# Surrogate-model predictions (not first-principles results)

[ML-r2SCAN] SrPbTi2O6 (No. 107), (100)-oriented surface: predicted energy gap at the surface = 2.27 eV
[ML-r2SCAN] YVO4 (Cmcm), (010) surface: predicted energy gap at the surface = 3.54 eV
[ML-r2SCAN] Bi(ClO4)3 (No. 176), (10-10)-oriented surface: predicted energy gap at the surface = 4.15 eV
[ML-r2SCAN] Ca2MnZn2F10 (C2/m), (101) surface: predicted energy gap at the surface = 3.64 eV
[ML-r2SCAN] Na2AlBO4 (No. 82), (110)-oriented surface: predicted energy gap at the surface = 4.35 eV
[ML-r2SCAN] RuPSe (No. 14), (001)-oriented surface: predicted energy gap at the surface = 0.00 eV
[ML-r2SCAN] Ag2HgSnTeS3 (P1), (2-10) surface: predicted energy gap at the surface = 0.41 eV
[ML-r2SCAN] SrCF (No. 12), (20-1)-oriented surface: predicted energy gap at the surface = 3.61 eV
[ML-r2SCAN] Ca2Ge2As3P (C2), (001) surface: predicted energy gap at the surface = 0.69 eV
[ML-r2SCAN+U] HgV3O8 (No. 12), (101)-oriented surface: predicted energy gap at the surface = 1.11 eV
[ML-r2SCAN] GdCuNb2O7Br (P4/mmm), (001) surface: predicted energy gap at the surface = 0.21 eV
[ML-r2SCAN] BeSc2TiO6 (No. 62), (121)-oriented surface: predicted energy gap at the surface = 3.36 eV
[ML-r2SCAN] AgFrF6 (No. 148), (01-12)-oriented surface: predicted energy gap at the surface = 1.86 eV
[ML-r2SCAN] LaHgAl5O10 (P21/c), (11-1) surface: predicted energy gap at the surface = 2.35 eV
[ML-r2SCAN] aluminum phosphate (AlPO4) (No. 87), (100)-oriented surface: predicted energy gap at the surface = 5.37 eV
[ML-r2SCAN] Li2O3 (No. 43), (010)-oriented surface: predicted energy gap at the surface = 1.53 eV
[ML-r2SCAN] BaPt(PS4)2 (C2/m), (11-2) surface: predicted energy gap at the surface = 1.01 eV
[ML-r2SCAN+rVV10] Sr5P4 (No. 64), (100)-oriented surface: predicted energy gap at the surface = 0.95 eV
[ML-r2SCAN+rVV10] Al2TeSe4 (No. 87), (100)-oriented surface: predicted energy gap at the surface = 1.72 eV
[ML-r2SCAN] Mg3SiS (No. 74), (101)-oriented surface: predicted energy gap at the surface = 0.68 eV
[ML-r2SCAN] Rb2SrTa2O7 (No. 139), (103)-oriented surface: predicted energy gap at the surface = 2.07 eV
[ML-r2SCAN+U+rVV10] zirconium dibromide (ZrBr2) (No. 164), (10-13)-oriented surface: predicted energy gap at the surface = 0.60 eV
[ML-r2SCAN] BaSb2Mn4O12 (No. 15), (110)-oriented surface: predicted energy gap at the surface = 0.63 eV
[ML-r2SCAN] NaSrAlF6 (No. 150), (10-10)-oriented surface: predicted energy gap at the surface = 6.78 eV